Learned estimates of DFT results.

Formula, Symmetry, Functional, Largest longitudinal d [pC/N]
KAs, #19, ML-r²SCAN+rVV10 and r²SCAN, 5
RuH5C2PO3, #9, ML-r²SCAN+rVV10 and r²SCAN, 12